Surrogate-model predictions for real and hypothetical materials (not simulated directly)

According to ML-r2SCAN+rVV10, BeIn4S7 (R3m, No. 160) has an electron mass (in the ab plane) of 0.196 m_e.
At the ML-r2SCAN+U level, La2MgO6Pt (R-3m, No. 166) shows an electron mass (in the ab plane) of 2.11 m_e.
At the ML-r2SCAN+rVV10 level, MgCaPCl (R3m) shows an electron mass (in the ab plane) of 0.46 m_e.
At the ML-r2SCAN meta-GGA level, Rb2CuMnF6 (I4/mmm) shows an electron mass (in the ab plane) of 1.95 m_e.
At the ML-r2SCAN+U level, AgF6Ru (R-3, No. 148) shows an electron mass (in the ab plane) of 8.7 m_e.
At the ML-r2SCAN meta-GGA level, Al2BaCsF12Na3 (P-31c, No. 163) shows an electron mass (in the ab plane) of 0.54 m_e.
At the ML-r2SCAN meta-GGA level, K3Cs3W2O6F6 (R-3) shows an electron mass (in the ab plane) of 5.1 m_e.
According to ML-r2SCAN+U+rVV10, CsCrVCl6 (P312) has an electron mass (in the ab plane) of 8.3 m_e.
At the ML-r2SCAN+rVV10 level, Ba2OClF (P3m1) shows an electron mass (in the ab plane) of 0.56 m_e.
At the ML-r2SCAN+rVV10 level, F2S2U (R-3m, No. 166) shows an electron mass (in the ab plane) of 9.2 m_e.
According to ML-r2SCAN meta-GGA, As4Cd4F10O3Sn4Sr4 (I41md, No. 109) has an electron mass (in the ab plane) of 0.43 m_e.
At the ML-r2SCAN+rVV10 level, AgBr6KTe (P312, No. 149) shows an electron mass (in the ab plane) of 1.60 m_e.
According to ML-r2SCAN meta-GGA, Ag2GeS4Sr (I-42m, No. 121) has an electron mass (in the ab plane) of 0.250 m_e.
At the ML-r2SCAN meta-GGA level, Al5F3Ga6O15 (P63/m, No. 176) shows an electron mass (in the ab plane) of 0.39 m_e.
According to ML-r2SCAN meta-GGA, LiOScSe (P4/nmm, No. 129) has an electron mass (in the ab plane) of 0.91 m_e.
According to ML-r2SCAN meta-GGA, NaScAl4S8 (R3m) has an electron mass (in the ab plane) of 0.49 m_e.
At the ML-r2SCAN+U+rVV10 level, Cl3H10I2Mn2N3 (P63, No. 173) shows an electron mass (in the ab plane) of 6.4 m_e.
According to ML-r2SCAN+rVV10, AgLuTe2 (R3m, No. 160) has an electron mass (in the ab plane) of 0.49 m_e.
According to ML-r2SCAN meta-GGA, O6OsRb4 (R-3c, No. 167) has an electron mass (in the ab plane) of 4.3 m_e.
At the ML-r2SCAN+rVV10 level, LiPo2RbZn (I-4m2, No. 119) shows an electron mass (in the ab plane) of 0.105 m_e.
According to ML-r2SCAN meta-GGA, AgLaW2O8 (I-4) has an electron mass (in the ab plane) of 1.46 m_e.
According to ML-r2SCAN+rVV10, GaS4Sb (P-42c, No. 112) has an electron mass (in the ab plane) of 0.54 m_e.
According to ML-r2SCAN meta-GGA, Sm3NiGaTe7 (P63) has an electron mass (in the ab plane) of 3.2 m_e.
According to ML-r2SCAN meta-GGA, Cu2S4SiZn (I-42m, No. 121) has an electron mass (in the ab plane) of 0.254 m_e.